Estimates from a network trained on simulations for real and hypothetical materials

With ML-r2SCAN, we obtain for Eu3Rh4Al12 (P63/mmc) a small-sphere absorption in water over the 400–700 nm range of 12.3 μm²/μm³.
Calculations on PtAg3 (#194) with ML-r2SCAN yield a small-sphere absorption in water over the 400–700 nm range of 24.3 μm²/μm³.
With ML-r2SCAN, we obtain for V2LiSb3 (#115) a small-sphere absorption in water over the 400–700 nm range of 9.5 μm²/μm³.
With ML-r2SCAN, we obtain for In2Ir5Zn (#55) a small-sphere absorption in water over the 400–700 nm range of 13.1 μm²/μm³.
Calculations on YPt2GeFe (#107) with ML-r2SCAN yield a small-sphere absorption in water over the 400–700 nm range of 17.0 μm²/μm³.
With ML-r2SCAN, we obtain for PbNb3O6 (#193) a small-sphere absorption in water over the 400–700 nm range of 5.09 μm²/μm³.
With ML-r2SCAN, we obtain for Pt7GaGe2 (#65) a small-sphere absorption in water over the 400–700 nm range of 13.3 μm²/μm³.
Calculations on Ca2Pt4Sn3Ge (#115) with ML-r2SCAN+rVV10 yield a small-sphere absorption in water over the 400–700 nm range of 30.8 μm²/μm³.
Calculations on MgInCu2Mo2Pt (#59) with ML-r2SCAN yield a small-sphere absorption in water over the 400–700 nm range of 11.1 μm²/μm³.
Calculations on Pt5Zn2Mo (#55) with ML-r2SCAN yield a small-sphere absorption in water over the 400–700 nm range of 10.3 μm²/μm³.
With ML-r2SCAN, we obtain for Y3V4Ga7Ni6Pd18 (Pmm2) a small-sphere absorption in water over the 400–700 nm range of 14.9 μm²/μm³.
Calculations on Sc6As2S (#189) with ML-r2SCAN yield a small-sphere absorption in water over the 400–700 nm range of 20.3 μm²/μm³.
Calculations on RhPt2In (#123) with ML-r2SCAN yield a small-sphere absorption in water over the 400–700 nm range of 13.4 μm²/μm³.
With ML-r2SCAN, we obtain for Sc6TaTiCu2Ge5 (#99) a small-sphere absorption in water over the 400–700 nm range of 15.3 μm²/μm³.
Calculations on La9Zn18Rh2 (#162) with ML-r2SCAN yield a small-sphere absorption in water over the 400–700 nm range of 16.6 μm²/μm³.
With ML-r2SCAN, we obtain for Pt2MgSn (#139) a small-sphere absorption in water over the 400–700 nm range of 16.8 μm²/μm³.
Calculations on PtSnSi (#166) with ML-r2SCAN yield a small-sphere absorption in water over the 400–700 nm range of 18.5 μm²/μm³.
Calculations on Li4Sn3 (Pnma) with ML-r2SCAN yield a small-sphere absorption in water over the 400–700 nm range of 11.7 μm²/μm³.
With ML-r2SCAN, we obtain for TaV5Ge5 (P2/c) a small-sphere absorption in water over the 400–700 nm range of 13.0 μm²/μm³.
With ML-r2SCAN, we obtain for SrRh2Al8 (#55) a small-sphere absorption in water over the 400–700 nm range of 10.2 μm²/μm³.
Calculations on Ba3Ca6Mg5AlAg3 (#123) with ML-r2SCAN yield a small-sphere absorption in water over the 400–700 nm range of 38.3 μm²/μm³.
Calculations on MgZn3As3 (Imm2) with ML-r2SCAN yield a small-sphere absorption in water over the 400–700 nm range of 6.08 μm²/μm³.
With ML-r2SCAN+rVV10, we obtain for BaNi2PbBi (#11) a small-sphere absorption in water over the 400–700 nm range of 20.5 μm²/μm³.
Calculations on Zr2Pt3 (#43) with ML-r2SCAN yield a small-sphere absorption in water over the 400–700 nm range of 11.5 μm²/μm³.